Machine-learning estimates, not calculations

{"formula": "rhombohedral lithium tantalate", "case": "barium interstitial migration, charge state +2", "xc": "ML-predicted HSE06", "migration barrier [eV]": 2.27}